Surrogate-model predictions

tetragonal dihafnium silicide (001) on cubic barium stannate (100) was studied in ML-r2SCAN+rVV10 (remark: this method failed a lab check: work of separation), where its interfacial work of separation equals 3.62 J/m2.
trigonal Sb2Te(0001) on ε-GaSe(0001) was studied in ML-r2SCAN+rVV10 (remark: this method failed a lab check: work of separation), where its interfacial work of separation equals 0.21 J/m2.
Pm-3m HfRu(100) on F-43m ZnTe(110) was studied in ML-r2SCAN+rVV10 (remark: this method failed a lab check: work of separation), where its interfacial work of separation equals 2.14 J/m2.
Within ML-r2SCAN+rVV10, R-3m CdCN2(01-12) on Fm-3m MgS(100) is found to have an interfacial work of separation of 0.48 J/m2.
Within ML-r2SCAN+rVV10, β-Co(110) on rhombohedral GST124(0001) (remark: this method failed a lab check: work of separation) is found to have an interfacial work of separation of 1.74 J/m2.
Within ML-r2SCAN+rVV10, cubic iron rhodium (110) on hexagonal vanadium aluminum carbide (0001) is found to have an interfacial work of separation of 4.72 J/m2.
Within ML-r2SCAN+rVV10, cubic yttrium hexaboride (111) on orthorhombic copper diselenide (010) is found to have an interfacial work of separation of 0.96 J/m2.
body-centered cubic molybdenum(100) on orthorhombic ruthenium diantimonide (101) was studied in ML-r2SCAN+rVV10 (remark: this method failed a lab check: work of separation), where its interfacial work of separation equals 3.33 J/m2.
Within ML-r2SCAN+rVV10, cubic Laves phase MgCu2(110) on hexagonal cobalt(0001) is found to have an interfacial work of separation of 2.96 J/m2.
Within ML-r2SCAN+rVV10, Fm-3m ZrC(100) on I41/a SrMoO4(001) (remark: this method failed a lab check: work of separation) is found to have an interfacial work of separation of 0.73 J/m2.
Within ML-r2SCAN+rVV10, C49 hafnium digermanide (010) on trigonal zirconium disulfide (0001) (remark: this method failed a lab check: work of separation) is found to have an interfacial work of separation of 1.19 J/m2.
the Si-terminated ruthenium monosilicide (111)–lanthanum(111) interface was studied in ML-r2SCAN+rVV10 (remark: this method has passed no lab check, and failed one on pairs that react), where its interfacial work of separation equals 3.38 J/m2.
rutile-type iridium oxide (100) on hexagonal SrAgP(0001) was studied in ML-r2SCAN+rVV10 (remark: this method failed a lab check: work of separation), where its interfacial work of separation equals 1.91 J/m2.
Within ML-r2SCAN+rVV10, rhombohedral lanthanum aluminate (11-20) on rhombohedral bismuth ferrite (11-20) is found to have an interfacial work of separation of 3.7 J/m2.
orthorhombic Zr3AlN(021) on B1 magnesium oxide (100) was studied in ML-r2SCAN+rVV10 (remark: this method failed a lab check: work of separation), where its interfacial work of separation equals 1.21 J/m2.
body-centered cubic niobium(110) on anti-ThCr2Si2-type Gd2BiO2(101) was studied in ML-r2SCAN+rVV10, where its interfacial work of separation equals 2.42 J/m2.
Within ML-r2SCAN+rVV10, R-3m PtCoO2(0001) on Cmcm Fe3Al2Si4(010) is found to have an interfacial work of separation of 5.54 J/m2.
I4/m Ta4N5(100) on Pnma BiF3(010) was studied in ML-r2SCAN+rVV10 (remark: this method failed a lab check: work of separation), where its interfacial work of separation equals 2.02 J/m2.
orthorhombic ZrPtGe(101) on orthorhombic BaCu2S2(100) was studied in ML-r2SCAN+rVV10 (remark: this method failed a lab check: work of separation), where its interfacial work of separation equals 2.5 J/m2.
Within ML-r2SCAN+rVV10, hexagonal thulium(0001) on tetragonal strontium hydride bromide (001) (remark: this method failed a lab check: work of separation) is found to have an interfacial work of separation of 0.68 J/m2.
Within ML-r2SCAN+rVV10, 1T-PtTe2(0001) on AlB2-type ThNi2(0001) is found to have an interfacial work of separation of 2.33 J/m2.
Within ML-r2SCAN+rVV10, the nickel disilicide (111)–cerium(001) interface (remark: this method has passed no lab check, and failed one on pairs that react) is found to have an interfacial work of separation of 3.21 J/m2.
fcc copper(110) on cubic YIr2(110) was studied in ML-r2SCAN+rVV10, where its interfacial work of separation equals 3.61 J/m2.
Within ML-r2SCAN+rVV10, cubic LaPd3(100) on tetragonal CoPt(001) is found to have an interfacial work of separation of 3.95 J/m2.
Within ML-r2SCAN+rVV10, hexagonal zinc(0001) on hexagonal cadmium selenide (0001)A (remark: this method failed a lab check: work of separation) is found to have an interfacial work of separation of 0.6 J/m2.
tetragonal BaNb7O9(001) on tetragonal copper gallium telluride (110) was studied in ML-r2SCAN+rVV10 (remark: this method failed a lab check: work of separation), where its interfacial work of separation equals 0.7 J/m2.
orthorhombic Nb2B3(010) on orthorhombic Pd3S(001) was studied in ML-r2SCAN+rVV10, where its interfacial work of separation equals 3.98 J/m2.
cubic titanium nitride (100) on tetragonal molybdenum monoboride (001) was studied in ML-r2SCAN+rVV10, where its interfacial work of separation equals 3.78 J/m2.
Within ML-r2SCAN+rVV10, orthorhombic vanadium monoboride (111) on tetragonal InGaAs2(001) [zincblende (100)] (remark: this method failed a lab check: work of separation) is found to have an interfacial work of separation of 1.84 J/m2.
Within ML-r2SCAN+rVV10, L12 trinickel silicide (111) on cubic lead selenide (111) (remark: this method failed a lab check: work of separation) is found to have an interfacial work of separation of 1.07 J/m2.
Within ML-r2SCAN+rVV10, rhombohedral cadmium cyanamide (01-12) on cubic lead fluoride (111) is found to have an interfacial work of separation of 0.65 J/m2.
Within ML-r2SCAN+rVV10, rhombohedral GST124(0001) on trigonal SrMg2As2(0001) is found to have an interfacial work of separation of 0.54 J/m2.